| formula | space group | theory | remark | result |
|---|---|---|---|---|
| InGaAs (25% In)/InAlAs (50% In) heterojunction on a (110) AlAs0.5P0.5 substrate | - | ML-HSE06 + spin-orbit coupling | this method failed a lab check | hole barrier from the first layer into the second 0.20 eV |
| tetragonal Ti2ZnCdSb4 | I-4 | ML-HSE06+D3 | - | predicted band gap 0.65 eV |
| a-(In2O3)0.923(SnO2)0.077 | - | ML-r2SCAN+rVV10 | a learned potential made the glass | formation energy -1.77 eV/atom |
| a-(SnO2)0.611(HfO2)0.179(ZnO)0.158(La2O3)0.053 | - | ML-DFT-r2SCAN | a learned potential made the glass | static dielectric constant 16.3 |